Q: What does ML-r²SCAN+rVV10 give for glassy TiO2-Nb2O5-La2O3 (molar ratio 87.6:6.7:5.6) (remark: a learned potential made the glass)?
A: The Young's modulus E is 113 GPa.